compound & space group & theory & B$_0$ [GPa] \\
\hline
trigonal Zr$_3$TaCo$_8$ & P3m1 & ML-r²SCAN+rVV10 & 184 \\